Q: What does ML-r²SCAN with HSE06's shift give for amorphous Si82Ge18 oxide (remark: a learned potential made the glass; this method failed a lab check)?
A: The estimated Tauc optical gap is 6.25 eV.

Q: What does ML-r²SCAN with HSE06 band edges give for a film of LuSi on N-terminated diamond (100) (remark: this method failed a lab check)?
A: The barrier height Φ_Bn is 3.46 eV.